crystal	space group	method	optical dielectric constant
silver tin gallium selenide AgSn2GaSe4	I-42m, No. 121	ML-DFT-HSE06	10.6